Neural-network predictions for known or invented materials (not first-principles results):

ML-r2SCAN+D3 gives amorphous Se-Ge-As (32 at.% Ge and 19 at.% As, balance Se) (remark: a learned potential made the glass) an estimated gap without tail states of 1.48 eV.

ML-HSE06 hybrid DFT predicts that amorphous Si51Sr49 oxynitride with 35% N (remark: a learned potential made the glass) has an estimated gap with tail states of 3.64 eV.

ML-HSE06 hybrid DFT gives amorphous Si61La26Al13 oxide (remark: a learned potential made the glass) an estimated gap with tail states of 5.76 eV.

ML-r2SCAN+D3 predicts that amorphous As-Te-Sb (44 at.% Te and 12 at.% Sb, balance As) (remark: a learned potential made the glass) has an estimated gap without tail states of 1.01 eV.

ML-HSE06 hybrid DFT gives amorphous (Ge0.98Ti0.02)O2 (remark: a learned potential made the glass) an estimated gap with tail states of 4.86 eV.

ML-HSE06 hybrid DFT gives amorphous Si20La11.6Al8.4O39.6N20.4 (remark: a learned potential made the glass) an estimated gap with tail states of 4.21 eV.

ML-HSE06 hybrid DFT gives amorphous Ga8As6Te57Se29 (remark: a learned potential made the glass) an estimated gap without tail states of 1.34 eV.

ML-r2SCAN meta-GGA predicts that amorphous Si86Ti9Ta5 oxynitride with 20% N (remark: a learned potential made the glass) has an estimated gap with tail states of 2.28 eV.

ML-r2SCAN+D3 predicts that amorphous Te-S-Se-Ge (9 at.% S, 9 at.% Se and 7 at.% Ge, balance Te) (remark: a learned potential made the glass) has an estimated gap without tail states of 0.97 eV.

ML-HSE06 hybrid DFT gives amorphous titanium magnesium tantalum oxide (Ti0.58Mg0.27Ta0.15O1.805) (remark: a learned potential made the glass) an estimated gap with tail states of 4.11 eV.

ML-HSE06 hybrid DFT gives amorphous Si-Mg-Ti-O (cation ratio Si:Mg:Ti = 81:14:5) (remark: a learned potential made the glass) an estimated gap with tail states of 4.68 eV.

ML-HSE06 hybrid DFT gives amorphous silicon lanthanum oxide (Si0.59La0.41O1.795) (remark: a learned potential made the glass) an estimated gap with tail states of 5.79 eV.